Estimated by a model fitted to DFT

formula	method	remark	result
Zr (10-10)/Rb<sub>2</sub>SnCl<sub>6</sub> (100) stack	surrogate r2SCAN+rVV10	this method failed a lab check: work of separation	work of separation per unit area 0.63 J/m^2
ThN (100)/IrGe (011) stack	surrogate r2SCAN+rVV10	-	work of separation per unit area 2.77 J/m^2
trigonal SiO<sub>2</sub> (10-10)/TlAgTe (100) stack	surrogate r2SCAN+rVV10	-	work of separation per unit area 1.16 J/m^2
Pt (111) on top of ζ-Fe2N-structured W<sub>2</sub>C (101)	surrogate r2SCAN+rVV10	this method has passed no lab check, and failed one on pairs that react	interface separation energy 4.49 J/m^2
NbP (001)/TiAl<sub>3</sub> (001) stack	surrogate r2SCAN+rVV10	-	work of separation per unit area 4 J/m^2
TiAl (101) on top of B-terminated aluminium diboride-structured MgB<sub>2</sub> (0001)	surrogate r2SCAN+rVV10	this method has passed no lab check, and failed one on pairs that react	interface separation energy 5.44 J/m^2
P4/mbm Mo3B2(100) on I-42d CuInTe2(001)	surrogate r2SCAN+rVV10	this method failed a lab check: work of separation	work of separation per unit area 2.67 J/m^2
CoSi (100)/Mo (110) stack	surrogate r2SCAN+rVV10	-	work of separation per unit area 4.52 J/m^2